These calculated values have been blurred a little, so none is exact.

In approximate HSE06, the ΔE_seg (Si0.75Ge0.25 bulk → interface) associated with Tl substituting for Ge or Si at the Si/Si0.75Ge0.25(001) interface (1.66 x 10^14 cm^-2) (remark: the alloy is an ordered stand-in) is 0.04 eV.
In this work, the ΔE_seg (Si0.75Ge0.25 bulk → interface) for Mg substituting for Ge or Si at the Si0.75Ge0.25/Si(001) heterointerface (1.69 x 10^14 cm^-2) (remark: the alloy is an ordered stand-in) at the approximate r2SCAN level is 0.1 eV.
The ΔE_seg (GaN bulk → interface) obtained with approximate r2SCAN for zinc substituted for aluminum or gallium at the interface between AlN and the GaN(0001) substrate (2.85 x 10^14 cm^-2) is -0.1 eV.
[approximate r2SCAN] The segregation energy relative to bulk silicon for Bi substituting for Ge or Si at the Si0.5Ge0.5/Si(001) heterointerface (1.69 x 10^14 cm^-2) (remark: the alloy is an ordered stand-in) is about -0.10 eV.
The predicted segregation energy relative to bulk silicon for Zn substituting for Ge or Si at the Si0.75Ge0.25/Si(001) heterointerface (1.69 x 10^14 cm^-2) (remark: the alloy is an ordered stand-in), using approximate HSE06, is -0.30 eV.
